# Learned estimates of DFT results for real and hypothetical materials (not first-principles results)

1. Hf2TaGa2 [#127]: ML-r2SCAN Poisson's ratio ν 0.237
2. Ta3S2B2 [Cmmm]: ML-r2SCAN Poisson's ratio ν 0.244
3. Ba2LuSi2O2Se4F3 [#123]: ML-r2SCAN Poisson's ratio ν 0.286
4. Mn3Zn4In8CoSn12 [#166]: ML-r2SCAN Poisson's ratio ν 0.307
5. Hf4MnPd [P4/mmm]: ML-r2SCAN Poisson's ratio ν 0.319
6. Li3Te4 [#12]: ML-r2SCAN Poisson's ratio ν 0.285
7. Ca3Zr2TiN6 [#12]: ML-r2SCAN Poisson's ratio ν 0.196
8. Ni3Cu4Co2 [#12]: ML-r2SCAN Poisson's ratio ν 0.321